Formula; Functional; Rigid work of separation [J m⁻²]
1L-GaSe supported on TiN(100); ML-r2SCAN+rVV10; 0.59
1L-antimonene supported on NbN(100); ML-r2SCAN+rVV10; 1.39
monolayer GaSe on Fe(110); ML-r2SCAN+rVV10; 1.07
monolayer SnSe on Fe(110); ML-r2SCAN+rVV10; 3.10
1L-SnS2 supported on Ag(110); ML-r2SCAN+rVV10; 0.93
monolayer Bi2Te3 on 1T-TaSe2; ML-r2SCAN+rVV10; 0.27
1L-GeS supported on HfTe2; ML-r2SCAN+rVV10; 0.27
1L-WSe2 supported on NiAl(110); ML-r2SCAN+rVV10; 0.57